Calculated results with some random noise added

Q: What does approximate DFT-HSE06 give for V_O in o-HfO2 [Pca21]?
A: The trap level Et − Ev (+/0) is 3.92 eV.

Task: estimate the approximate DFT-HSE06 result for the Ge_Al–Mg_Al complex in wurtzite AlN [P63mc].
Answer: trap level Et − Ev (0/2-) 5.15 eV